Machine-learning estimates, not calculations

{"compound": "rhombohedral LaAlO3", "system": "As on La's site next to Sc on Al's site", "method": "ML-HSE06", "remark": "shallow levels aren't counted", "distance of the -2/-4 level below the conduction band [eV]": 0.42}
{"compound": "silicon", "system": "interstitial C and the Cr_i defect side by side", "method": "ML-estimated HSE06", "remark": "shallow levels aren't counted", "+1/0 thermodynamic level (from VBM) [eV]": 0.25}
{"compound": "anatase TiO2", "system": "N in place of one O atom beside In substituting for Ti", "method": "surrogate HSE06", "remark": "shallow levels aren't counted", "transition level above valence band (+6/+4) [eV]": 1.51}
{"compound": "GaN", "space_group": "P63mc", "system": "S migration by the interstitial mechanism, wurtzite, charge +2", "method": "estimated r2SCAN", "kinetic barrier to long-range diffusion [eV]": 1.31}
{"compound": "GaSb", "space_group": "F-43m", "system": "vacancy-mediated Ta diffusion, zinc-blende, on Ga's site, paired with a vacancy of Ga, charge -3", "method": "estimated r2SCAN", "hopping barrier for long-range diffusion [eV]": 1.89}
{"compound": "monoclinic HfO2", "system": "nearest-neighbor pair of a N interstitial and the O vacancy", "method": "surrogate HSE06", "complex binding energy, v_O(+2) + N_i(-1) → v_O–N_i(+1) [eV]": 2.39}
{"compound": "rock-salt MgO", "system": "complex of beryllium in place of one magnesium atom and a carbon atom occupying an oxygen site", "method": "ML-estimated HSE06", "remark": "shallow levels aren't counted", "location of ε(+6/+4) above the valence band edge [eV]": 0.63}
{"compound": "Al2O3", "system": "-1 state of As substituting O and migrating via a O vacancy, θ-phase", "method": "ML-r2SCAN", "activation energy for migration [eV]": 4.15}
{"compound": "hexagonal La2O3", "space_group": "P-3m1", "system": "Hf on the La sublattice as a nearest neighbour of the N_i defect", "method": "ML-HSE06", "association energy for Hf_La(0) + N_i(-1) → Hf_La–N_i(-1) [eV]": 0.7}
{"compound": "wurtzite ZnO", "system": "C atom at an interstitial site beside As in place of one Zn atom", "method": "ML-predicted HSE06", "Fermi-level-dependent binding energy at the conduction band's bottom [eV]": 1.19}
{"compound": "4H-SiC", "system": "Te_C-H_i pair", "method": "ML-predicted HSE06", "fixed-charge binding energy (q = +1) [eV]": 1.66}
{"compound": "diamond", "system": "missing C atom paired with a Cu interstitial", "method": "estimated HSE06", "pair binding energy (v_C(0) + Cu_i(+1) → v_C–Cu_i(+1)) [eV]": 4.31}